Properties predicted by machine learning (not simulated directly)

We ran ML-r2SCAN with HSE06 band edges on the TiAl/AlN(0001̄) contact (remark: this method failed a lab check) and found that its electron barrier is 1.2 eV.

We ran ML-r2SCAN with HSE06 band edges on the TaNi₂Ga/H-terminated diamond(111) contact (remark: this method failed a lab check) and found that its electron barrier is 4.8 eV.

When Pd5In3 on β-Ga2O3(010) is calculated with ML-r2SCAN with HSE06 band edges (remark: this method failed a lab check), the electron barrier is 1.1 eV.

When the LaPb₃/Ge(110) contact is calculated with ML-r2SCAN with HSE06 band edges (remark: this method failed a lab check), the electron barrier is 0.6 eV.

We ran ML-r2SCAN with HSE06 band edges on the VNi₂/Si(111) contact, with interfacial Er (remark: this method failed a lab check; 4f levels left out) and found that its electron barrier is 0.4 eV.

When W2B on 3C-SiC(110) is calculated with ML-r2SCAN with HSE06 band edges (remark: this method failed a lab check), the electron barrier is 0.5 eV.

We ran ML-r2SCAN with HSE06 band edges on the Nb₃Au/ZnO(101̄0) contact (remark: this method failed a lab check) and found that its electron barrier is -0.1 eV.

We ran ML-r2SCAN with HSE06 band edges on TiGa3 on InGaAs2(001) (remark: this method failed a lab check) and found that its electron barrier is -0.1 eV.

When Ru2B3 on N-terminated diamond(001) is calculated with ML-r2SCAN with HSE06 band edges (remark: this method failed a lab check), the electron barrier is 3.3 eV.

When the RhTe/Si(100) contact is calculated with ML-r2SCAN with HSE06 band edges (remark: this method failed a lab check), the electron barrier is 0.6 eV.

When Ti2Ga on AlGaN2(000-1) is calculated with ML-r2SCAN with HSE06 band edges (remark: this method failed a lab check), the electron barrier is 1.3 eV.

When the YPt₃/α-Ga₂O₃(0001) contact is calculated with ML-r2SCAN with HSE06 band edges (remark: this method failed a lab check), the electron barrier is 0.7 eV.

We ran ML-r2SCAN with HSE06 band edges on the IrTe₂/AlGaSb₂(001) contact (remark: this method failed a lab check) and found that its electron barrier is 0.6 eV.

We ran ML-r2SCAN with HSE06 band edges on the Ti₂AlC/O-terminated diamond(100) contact (remark: this method failed a lab check) and found that its electron barrier is 3.5 eV.

When Cr on 4H-SiC(000-1) is calculated with ML-r2SCAN with HSE06 band edges (remark: this method failed a lab check), the electron barrier is 1.2 eV.

When MoP on SiGe(001) is calculated with ML-r2SCAN with HSE06 band edges (remark: this method failed a lab check), the electron barrier is 0.7 eV.

We ran ML-r2SCAN with HSE06 band edges on Zr2Rh on 6H-SiC(0001) (remark: this method failed a lab check) and found that its electron barrier is 0.9 eV.

When the YAg/Si(111) contact is calculated with ML-r2SCAN with HSE06 band edges (remark: this method failed a lab check), the electron barrier is 0.2 eV.

When YAu on Si(001) is calculated with ML-r2SCAN with HSE06 band edges (remark: this method failed a lab check), the electron barrier is 0.1 eV.

When V3Rh on β-Ga2O3(100) is calculated with ML-r2SCAN with HSE06 band edges (remark: this method failed a lab check), the electron barrier is 0.2 eV.

When the TaTe₂/CdS(101̄0) contact is calculated with ML-r2SCAN with HSE06 band edges (remark: this method failed a lab check), the electron barrier is 0.6 eV.

We ran ML-r2SCAN with HSE06 band edges on the Nb₆C₅/ZnTe(001) contact (remark: this method failed a lab check) and found that its electron barrier is 1.2 eV.

We ran ML-r2SCAN with HSE06 band edges on the ZrAl₃/GaAs(110) contact (remark: this method failed a lab check) and found that its electron barrier is 0.5 eV.

When the TiCu₂Al/CdTe(110) contact is calculated with ML-r2SCAN with HSE06 band edges (remark: this method failed a lab check), the electron barrier is 0.0 eV.

We ran ML-r2SCAN with HSE06 band edges on the LaPt₅/α-Ga₂O₃(0001) contact (remark: this method failed a lab check) and found that its electron barrier is 1.2 eV.

When the TiAl/4H-SiC(0001) contact is calculated with ML-r2SCAN with HSE06 band edges (remark: this method failed a lab check), the electron barrier is 0.9 eV.

We ran ML-r2SCAN with HSE06 band edges on the HfSn/Si(100) contact, with interfacial Sb (remark: this method failed a lab check) and found that its electron barrier is 0.2 eV.

When ZrOs on c-BN(110) is calculated with ML-r2SCAN with HSE06 band edges (remark: this method failed a lab check), the electron barrier is 2.9 eV.

We ran ML-r2SCAN with HSE06 band edges on the La₃Se₄/Ge(100) contact (remark: this method failed a lab check) and found that its electron barrier is 0.3 eV.

When the NbPd₃/diamond(111) contact is calculated with ML-r2SCAN with HSE06 band edges (remark: this method failed a lab check), the electron barrier is 4.1 eV.

We ran ML-r2SCAN with HSE06 band edges on LaOs2 on O-terminated diamond(001) (remark: this method failed a lab check) and found that its electron barrier is 3.7 eV.

We ran ML-r2SCAN with HSE06 band edges on MoIr on AlAs(110) (remark: this method failed a lab check) and found that its electron barrier is 0.7 eV.